Output of a DFT surrogate for possibly hypothetical materials:

* Sr₄V₄Ga₄Fe₄Bi₄O₂₉ (P2₁/m, #11): ML-r2SCAN (remark: without LO-TO splitting) highest optical phonon frequency at Γ 800 cm⁻¹
* Ag₆TaF₁₂ (R3̄, #148): ML-r2SCAN (remark: without LO-TO splitting) highest optical phonon frequency at Γ 651 cm⁻¹
* Rb₅Ce₂MnF₁₅ (C2/m, #12): ML-r²SCAN+U (remark: without LO-TO splitting) highest optical phonon frequency at Γ 501 cm⁻¹
* Pd₂CuIn (I4/mmm, #139): ML-r2SCAN (remark: without LO-TO splitting) highest optical phonon frequency at Γ 200 cm⁻¹
* LaYPa₂S₈ (P4/mmm, #123): ML-r²SCANh (remark: without LO-TO splitting) highest optical phonon frequency at Γ 344 cm⁻¹
* Sr₄P₂Te (Fd3̄m, #227): ML-HSEsol (remark: without LO-TO splitting) highest optical phonon frequency at Γ 263 cm⁻¹
* AgCd₂AlSe₄ (Pmn2₁, #31): ML-r2SCAN (remark: without LO-TO splitting) highest optical phonon frequency at Γ 358 cm⁻¹
* Na2Te (Fm-3m): ML-r2SCAN (remark: without LO-TO splitting) highest optical phonon frequency at Γ 160 cm⁻¹
* olivine-type Mg₂GeSe₄: ML-r2SCAN (remark: without LO-TO splitting) highest optical phonon frequency at Γ 329 cm⁻¹
* Zr₇RuMo₈O₃₂ (I4̄2m, #121): ML-r²SCAN+U (remark: without LO-TO splitting) highest optical phonon frequency at Γ 760 cm⁻¹
* Y₂Ho₃Bi₃Te₁₂ (P2₁/m, #11): ML-r²SCAN+rVV10 (remark: without LO-TO splitting) highest optical phonon frequency at Γ 177 cm⁻¹
* Ca7Ti2Ta4O21 (R-3m): ML-r2SCAN (remark: without LO-TO splitting) highest optical phonon frequency at Γ 902 cm⁻¹
* Mg₆Si₂Ge (Immm, #71): ML-r2SCAN (remark: without LO-TO splitting) highest optical phonon frequency at Γ 333 cm⁻¹
* SrCu₂Sn₂Te₄ (Cm, #8): ML-r²SCANh (remark: without LO-TO splitting) highest optical phonon frequency at Γ 170 cm⁻¹
* Ag₂Ga₂Te₃Se (P4̄2₁m, #113): ML-r²SCAN+rVV10 (remark: without LO-TO splitting) highest optical phonon frequency at Γ 234 cm⁻¹
* ScRhO3 (Pna21): ML-r2SCAN (remark: without LO-TO splitting) highest optical phonon frequency at Γ 665 cm⁻¹
* ordered NiGe₀.₅Si₀.₅ (Pmc2₁, #26): ML-r2SCAN (remark: without LO-TO splitting) highest optical phonon frequency at Γ 372 cm⁻¹
* Ca₄SnTe₅ (C2, #5): ML-r2SCAN (remark: without LO-TO splitting) highest optical phonon frequency at Γ 186 cm⁻¹
* Y₂Ag₇O₂Br₇Cl₂ (I4/mmm, #139): ML-r2SCAN (remark: without LO-TO splitting) highest optical phonon frequency at Γ 539 cm⁻¹
* RbScTeS (R3m, #160): ML-r²SCAN+rVV10 (remark: without LO-TO splitting) highest optical phonon frequency at Γ 294 cm⁻¹
* ordered Zn₀.₂₅Hg₀.₇₅Te (Pmn2₁, #31): ML-r²SCAN+rVV10 (remark: without LO-TO splitting) highest optical phonon frequency at Γ 170 cm⁻¹
* Ga₂S₃ (I4₁md, #109): ML-r²SCANh (remark: without LO-TO splitting) highest optical phonon frequency at Γ 423 cm⁻¹
* Cs₃HfSc₃HgTe₉ (P1̄, #2): ML-r²SCAN+rVV10 (remark: without LO-TO splitting) highest optical phonon frequency at Γ 229 cm⁻¹
* Mg₃BiTe₅Br₇ (Pmn2₁, #31): ML-r²SCAN+rVV10 (remark: without LO-TO splitting) highest optical phonon frequency at Γ 295 cm⁻¹
* LiPtVO₄ (Cmcm, #63): ML-r²SCAN+U (remark: without LO-TO splitting) highest optical phonon frequency at Γ 875 cm⁻¹
* BaSnAs₂Se₈ (P3̄, #147): ML-r²SCAN+rVV10 (remark: without LO-TO splitting) highest optical phonon frequency at Γ 299 cm⁻¹
* RuSeS (P2₁3, #198): ML-r²SCAN+U+rVV10 (remark: without LO-TO splitting) highest optical phonon frequency at Γ 385 cm⁻¹
* Mg₃Mn₄V₆SnO₂₂ (C2/c, #15): ML-r²SCAN+U (remark: without LO-TO splitting) highest optical phonon frequency at Γ 845 cm⁻¹
* KSrCl₃ (Pnma, #62): ML-r²SCAN+rVV10 (remark: without LO-TO splitting) highest optical phonon frequency at Γ 233 cm⁻¹
* Rb₂LiAl₃F₁₂ (P2₁/m, #11): ML-r2SCAN (remark: without LO-TO splitting) highest optical phonon frequency at Γ 745 cm⁻¹
* Sr₂MgGa₂As₄ (C2/m, #12): ML-r²SCAN+rVV10 (remark: without LO-TO splitting) highest optical phonon frequency at Γ 278 cm⁻¹
* MnInCr₂O₆ (P2₁/m, #11): ML-r²SCAN+U (remark: without LO-TO splitting) highest optical phonon frequency at Γ 701 cm⁻¹